ML estimates for materials that may not exist.

Li2CaCeS4 [No. 10] | ML-HSE06 hybrid DFT | estimated bandgap 2.1 eV
junction between Zn0.3125Mg0.6875S0.0625Te0.9375 and magnesium selenide (substrate: CdTe(110)) | ML-HSE06+SOC (remark: this method failed a lab check) | conduction-band edge of the second layer above that of the first layer -0.5 eV
BiSbTe3 [P2/m], interstitial H | an ML model of the study of a defect (r2SCAN+rVV10, against HSE06's band edges) (remark: further charges may be stable) | formation energy of the defect with the Fermi level at mid-gap, under growth conditions that favour it 1.6 eV
SiC2H4F4 [No. 2] | ML-r2SCAN meta-GGA | bulk modulus B_0 10 GPa
Tl3P6N13 [No. 160] | ML-r2SCAN meta-GGA | E_f -0.3 eV per atom
In(101) on PbWO4(001) (scheelite structure) | ML-r2SCAN+rVV10 with HSE06 band edges | Schottky barrier Φ_n 0.9 eV
Na7La7Mn2AlPd5 [No. 166], (10-14) face | ML-r2SCAN+rVV10 | specific surface energy 0.6 J m-2
GaFe2Co14Ag2Ge [No. 156] | ML-r2SCAN meta-GGA | modulus of rigidity 62 GPa
bilayer TaPd2S3 | ML-r2SCAN+rVV10 (remark: this method failed a lab check) | W_sep 0.38 J m-2
Cu2ZnGeTe3S [No. 8], Ce_Zn | ML-r2SCAN+rVV10 with HSE06 band edges (remark: further charges may be stable) | ε(+/0) − E_v 0.4 eV
interface between PtSn and cadmium sulfide (000-1) | ML-r2SCAN with HSE06 band edges (remark: this method failed a lab check) | Schottky barrier Φ_n 0.4 eV
Pm-3m TiRu(111) on Cmc21 Bi2GeO5(100) | ML-r2SCAN+rVV10 with HSE06 band edges (remark: this method failed a lab check) | Schottky barrier Φ_n 0.8 eV